Estimates, from a fitted model

For each compound: ML-estimated elastic constant C11 [GPa]; ML-estimated thermal conductivity κ [W/(m K)]
Fe6As4O15: 140 3.27
Ba0.06Eu0.94 intermetallic: 21 1.10
In2Pd: 130 95
Cr2SiF2: 150 3.58
Ge2Ru: 280 6.1
V0.59Ti0.41 intermetallic (Im-3m): 160 15.3
vanadium phosphide (V3P7): 310 9.0
Au0.01Cu0.99 intermetallic: 170 370
MgIn2 intermetallic: 59 69
Li7Pm3Ti3 intermetallic: 48 8.8
K4HF5: 57 2.64
Rb2PtBr6: 20 0.65
HoIn3Fe intermetallic: 130 12.6
indium cobalt ruthenium oxide (In3CoRu2O9): 270 4.20
KSb3Sn2Pb6F26: 66 0.64
cesium terbium chloride (Cs3Tb2Cl9) (R-3c): 36 0.67
lead manganese molybdenum oxide (PbMn0.12Mo0.88O3): 160 1.93
F1.9Cl0.1: 9 1.56
rubidium cesium fluoride (RbCsF2): 52 0.89
Zn0.74Fe0.18Mg0.08Al1.84In0.15O4: 280 6.6
NbWV: 330 50.0
Mg0.96Mn0.04O2H2: 160 12.9
Ag0.99Au0.01 intermetallic: 130 418
niobium ruthenium sulfide (Nb0.2Ru0.8S1.95) (Pa-3): 260 6.9